Surrogate-model predictions

LaOF(001)/WS2(0001) | ML-estimated r2SCAN+rVV10 | work of separation: 0.44 J m⁻²
Pm-3m SrMg(100) on P-6m2 WN(0001) | ML-estimated r2SCAN+rVV10 | work of separation: 3.93 J m⁻²
CoSi(100)/Mo5Ge3(100) | ML-estimated r2SCAN+rVV10 | work of separation: 2.72 J m⁻²
P42/n Zr3Si(100) on Cmc21 Cs2S3(010) | ML-estimated r2SCAN+rVV10 (remark: this method failed a lab check: work of separation) | work of separation: 1.43 J m⁻²
Al(100)/Ba2PCl(10-14) | ML-estimated r2SCAN+rVV10 (remark: this method failed a lab check: work of separation) | work of separation: 0.88 J m⁻²
ZrH2(112)/monoclinic HfO2(10-1) | ML-estimated r2SCAN+rVV10 (remark: this method failed a lab check: work of separation) | work of separation: 2.38 J m⁻²
ZrSi2(010)/MgPd(110) | ML-estimated r2SCAN+rVV10 | work of separation: 2.97 J m⁻²
P-6m2 WC(10-10) on P6/mmm LaGa2(10-12) | ML-estimated r2SCAN+rVV10 | work of separation: 2.78 J m⁻²
CoPt(100)/V2C(111) | ML-estimated r2SCAN+rVV10 | work of separation: 4.84 J m⁻²
R-3c Ni3C(11-23) on P63/mmc Ru(0001) | ML-estimated r2SCAN+rVV10 | work of separation: 4.68 J m⁻²
Cu2GeTe3(010)/Hf(10-11) | ML-estimated r2SCAN+rVV10 | work of separation: 2.47 J m⁻²
HoMg(100)/Be(0001) | ML-estimated r2SCAN+rVV10 | work of separation: 2.65 J m⁻²